formula  space group  system  theory  result
Al4BaY  #71  -  ML-DFT (r2SCAN)  reflectivity at 633 nm 48 %
CaLaOP  #129  at T = 300 K  ML-DFT (r2SCAN)  frequency below which phonons contribute 50% of κ_L 65 cm^-1